Machine-learning estimates, not calculations

Calculations on Immm K2PtS2(011) on P21/c Ca3WO6(001) with ML-predicted r2SCAN+rVV10 yield a work of separation (WoS) of 0.6 J m-2.

Calculations on the bismuth selenide (0001)/silver bromide (111) interface with ML-predicted r2SCAN+rVV10 yield a work of separation (WoS) of 0.44 J m-2.

With ML-predicted r2SCAN+rVV10, we obtain for the diplatinum silicide (100)/Bi2TeO6(010) interface (remark: this method failed a lab check: work of separation) a work of separation (WoS) of 1.61 J m-2.

Calculations on the zirconium monotelluride (10-10)/zirconium carbide (100) interface with ML-predicted r2SCAN+rVV10 yield a work of separation (WoS) of 0.59 J m-2.